Surrogate-model predictions

With ML-estimated r²SCAN+rVV10, we obtain for tetragonal CaZnF4(001) deposited on orthorhombic CaMnO3(010) a work of separation of 1.66 J/m².
With ML-estimated r²SCAN+rVV10, we obtain for tetragonal V8N(110) deposited on cubic Ir(100) a work of separation of 6.2 J/m².
Calculations on rhombohedral PdCoO2(01-12) deposited on rhombohedral MgPSe3(0001) with ML-estimated r²SCAN+rVV10 (remark: this method failed a lab check: work of separation) yield a work of separation of 0.59 J/m².
With ML-estimated r²SCAN+rVV10, we obtain for Pnma PtSi(011) on Im-3m Fe(110) a work of separation of 3.36 J/m².
Calculations on Ni(111) on top of ZnWO4(010) (wolframite type) with ML-estimated r²SCAN+rVV10 (remark: this method failed a lab check: a work of adhesion's change between two substrates) yield a work of separation of 1.16 J/m².
With ML-estimated r²SCAN+rVV10, we obtain for monoclinic Pt5Se4(001) deposited on orthorhombic La2TiO5(100) (remark: this method failed a lab check: work of separation) a work of separation of 0.92 J/m².
Calculations on R-3m RbTmO2(0001) on P-3m1 Pd3P2S8(0001) with ML-estimated r²SCAN+rVV10 yield a work of separation of 0.51 J/m².
With ML-estimated r²SCAN+rVV10, we obtain for Pm-3m MgAu(100) on R-3m Bi(01-15) a work of separation of 1.21 J/m².
Calculations on I4/mmm In(101) on Ibam V6Si5(110) with ML-estimated r²SCAN+rVV10 yield a work of separation of 1.99 J/m².
With ML-estimated r²SCAN+rVV10, we obtain for hexagonal AlN(10-10) deposited on rhombohedral LaCuO2(01-12) a work of separation of 1.66 J/m².
With ML-estimated r²SCAN+rVV10, we obtain for cubic LaBi(100) deposited on monoclinic MoO2(10-1) a work of separation of 1.35 J/m².
Calculations on cubic Cu3Au(100) deposited on tetragonal La2Pd2O5(100) with ML-estimated r²SCAN+rVV10 (remark: this method failed a lab check: work of separation) yield a work of separation of 1.39 J/m².